compound; symmetry; functional; vibrational contribution to the free energy at 200 K [meV per atom]
Sr2Si3O8; P2_1, #4; ML-r2SCAN meta-GGA; 76
Sm(SO4)Cl; P21/c; ML-r2SCAN meta-GGA; 67
Cd6Ga3Ag3Te2S17; I-42m; ML-r2SCAN+rVV10; 6
Ni2Al2O7; C2/m, #12; ML-r2SCAN meta-GGA; 78